Values estimated by a neural network for possibly hypothetical materials:

Compound & Space group & Case & Theory & Remark & Transition level above valence band (+1/0) [eV] \\
\hline
P (elemental phosphorus) & Cmce & substitutional sulfur dopant (S$_\text{P}$) & ML-HSE06 & further charges may be stable & 0.08 \\